Estimates for ideal, clean interfaces

Crystal	Theory	Work of separation [J/m²]
ruthenium dioxide (110) covered by ZrNi3(10-11)	ML-predicted r2SCAN+rVV10	4.14